Surrogate-model predictions for possibly hypothetical materials (not calculations)

[ML-r2SCAN+rVV10] Hg12H30O24Sm2 in P-1: hole density of states mass = 6.4 m_e
[ML-HSEsol] ordered Hg0.5Mg0.5As2 in Pc: volume = 25.4 Å³/atom
[ML-r2SCAN+rVV10] C2H5AgN3O3PSe2 in P-1: gap slope with pressure = -115 meV/GPa
[ML-r2SCAN+U] Sr2CoSbO6 in I4/mmm: electron density of states mass = 16.7 m_e
[ML-r2SCAN shifted to the HSE06 gap] NaBaH3 in Pm-3m: onset of direct absorption at 1 per μm = 3.82 eV
[ML-r2SCAN] Hf3Al4W2 in R3: elastic constant (C33) = 278 GPa
[ML-r2SCAN] Sr4Ga2Si2N7 in P42/m: distance to the next valence band = 0.401 eV
[ML-r2SCAN] MgGe5Ga2 in I4/mmm: rms Fermi velocity = 10.1 ×10⁵ m/s